Estimates for ideal, clean interfaces

{"compound": "I-42m Ag2BaGeS4(110) with a Fm-3m iridium(111) overlayer", "method": "ML-estimated r2SCAN+rVV10", "remark": "this method failed a lab check: work of separation", "work of separation per unit area [J m⁻²]": 1.69}
{"compound": "P-31m lithium hexafluorozirconate (10-10) with a Pnma germanium selenide (100) overlayer", "method": "ML-estimated r2SCAN+rVV10", "work of separation per unit area [J m⁻²]": 0.26}
{"compound": "I4/mmm NbPd3(001) with a R-3m bismuth(0001) overlayer", "method": "ML-estimated r2SCAN+rVV10", "work of separation per unit area [J m⁻²]": 1.5}
{"compound": "P-31c Ti3O(0001) with a Pm-3m HoHg(110) overlayer", "method": "ML-estimated r2SCAN+rVV10", "work of separation per unit area [J m⁻²]": 3.12}
{"compound": "Pnma TcP3(100) with a Fd-3m HfMo2(111) overlayer", "method": "ML-estimated r2SCAN+rVV10", "remark": "this method failed a lab check: work of separation", "work of separation per unit area [J m⁻²]": 4.42}
{"compound": "Pm-3m Ti3InN(111) with a Ccce AuSn4(001) overlayer", "method": "ML-estimated r2SCAN+rVV10", "work of separation per unit area [J m⁻²]": 2.33}
{"compound": "Fm-3m strontium polonide (100) with a P-31m lithium hexafluorozirconate (10-10) overlayer", "method": "ML-estimated r2SCAN+rVV10", "work of separation per unit area [J m⁻²]": 0.47}
{"compound": "Fdd2 platinum tetrafluoride (100) with a Fm-3m rhodium(100) overlayer", "method": "ML-estimated r2SCAN+rVV10", "remark": "this method failed a lab check: work of separation", "work of separation per unit area [J m⁻²]": 1.76}
{"compound": "P63mc zinc oxide (11-20) with a Fm-3m barium magnesium tungstate (110) overlayer", "method": "ML-estimated r2SCAN+rVV10", "work of separation per unit area [J m⁻²]": 0.93}
{"compound": "P-6m2 WN(10-10) on Fm-3m Co2FeAl(111)", "method": "ML-estimated r2SCAN+rVV10", "work of separation per unit area [J m⁻²]": 3.3}
{"compound": "Pm-3m iron rhodium (100) with an I4/m Nb4N5(001) overlayer", "method": "ML-estimated r2SCAN+rVV10", "work of separation per unit area [J m⁻²]": 2.84}
{"compound": "I41/amd tin(101) with an I4/mcm dicobalt boride (110) overlayer", "method": "ML-estimated r2SCAN+rVV10", "work of separation per unit area [J m⁻²]": 3.31}